Approximate values: calculated results with some random noise added.

The approximate hybrid DFT (HSE06) binding energy Eb (energy released on pairing) for (C_O–N_O)• formed from C_O•• + N_O′ for C on O's site next to N on O's site in monoclinic HfO2 (P21/c) (remark: a level of C_O–N_O may be missing) is 2.55 eV.
Result for the H interstitial complexed with an O dopant on a P site in InP, approximate hybrid DFT (HSE06) level, binding energy Eb (energy released on pairing) for Fermi energy at the valence band edge: about 1.1 eV.
Within approximate PBE0, the binding energy Eb (energy released on pairing) for (N_O–Ti_Hf)′′ formed from N_O′ + Ti_Hf′ for a Ti dopant on a Hf site complexed with a N dopant on an O site in o-HfO2 (Pca21) comes to -0.3 eV.
The entry for the H interstitial complexed with a N dopant on a C site in 3C-SiC records the approximate DFT (r2SCAN) binding energy Eb (energy released on pairing) for (N_C–H_i)•• formed from N_C• + H_i• as -0.95 eV.
Method: approximate DFT (r2SCAN); property: binding energy Eb (energy released on pairing) for (N_O–Na_i)• formed from N_O× + Na_i•; structure: the Na interstitial complexed with a N dopant on an O site in quartz (SiO2) (P3221); value: 0.60 eV.
